Machine-learning estimates, not calculations

formula  space group  system  theory  result
α-Ge  -  single O atom replacing Ge next to S substituting for Ge  ML-HSE06  binding energy of the pair in charge state +2 2.27 eV
bixbyite In2O3  -  vacancy of O next to interstitial K  estimated HSE06  binding energy of the complex formed via v_O(+2) + K_i(+1) → v_O–K_i(+3) -0.59 eV
3C-SiC  -  Be on Si's site next to Cl on C's site  ML-predicted HSE06  binding energy (positive if they attract) (Be_Si(-2) + Cl_C(+3) → Be_Si–Cl_C(+1)) 4.41 eV
hexagonal BN  -  one Mg atom in place of a host B atom and the Mo-on-B substitution on neighbouring sites  estimated HSE06  stabilization energy of the pair in Mg_B(-1) + Mo_B(0) → Mg_B–Mo_B(-1) 0.85 eV
monoclinic Ga2O3  -  Mg on Ga's site next to Nb on Ga's site  ML-HSE06  association energy for Mg_Ga(-1) + Nb_Ga(+1) → Mg_Ga–Nb_Ga(0) 0.52 eV
cubic AlAs  -  H atom at an interstitial site beside P in place of one As atom  surrogate HSE06  energy lowering upon pairing, P_As(0) + H_i(-1) → P_As–H_i(-1) 0.3 eV
rutile SnO2  -  I-on-O substitution paired with substitutional Ta on the Sn site at nearest-neighbour distance  ML-estimated HSE06  charge-neutral pair binding energy -0.29 eV
Si-I  -  interstitial Co paired with interstitial F  ML-estimated HSE06  binding energy (positive if they attract) (between neutral defects) 1.57 eV
α-Al2O3  R-3c  W on Al's site next to interstitial Cu  ML-predicted HSE06  fixed-charge binding energy (q = -2) 2.04 eV
InGaZnO4  P2/m  first-neighbour pair formed by a single P atom replacing O and the Sr_Ga substitutional defect, an ordered alloy  surrogate HSE06  binding energy (positive if they attract) (between neutral defects) 1.89 eV
wurtzite ZnO  P63mc  Sn_Zn-Zn_i complex  estimated HSE06  Fermi-level-dependent binding energy at the valence band's top -1.9 eV
quartz-type GeO2  -  nearest-neighbor pair of a nickel interstitial and an oxygen vacancy  ML-estimated HSE06  stabilization energy of the pair in v_O(+2) + Ni_i(+1) → v_O–Ni_i(+3) -0.95 eV
In0.5Ga0.5As, with In and Ga in alternate (001) planes (the real alloy is mostly random)  -  Sb on In's site next to interstitial N  ML-estimated HSE06  pair binding energy for a Fermi level at mid-gap 0.83 eV
β-Si3N4  P63/m  Sc-on-Si substitution and C occupying one Si site side by side  ML-predicted HSE06  defect-pair binding energy for C_Si(0) + Sc_Si(0) → C_Si–Sc_Si(0) 1.4 eV
rutile TiO2  -  nearest-neighbor pair of a manganese interstitial and a F_i interstitial  ML-predicted HSE06  binding energy (positive if they attract) (F_i(-1) + Mn_i(+1) → F_i–Mn_i(0)) 0.28 eV
HfO2  Pca21  Ti on the Hf site paired with a Cu atom at an interstitial site  ML-predicted HSE06  binding energy of the +1 complex 0.45 eV